Surrogate-model predictions

C on Hf's site next to Ta on Hf's site in monoclinic HfO2 in P21/c was studied in ML-predicted DFT-HSE06, where its binding energy (positive if they attract) (between neutral defects) equals 0.96 eV.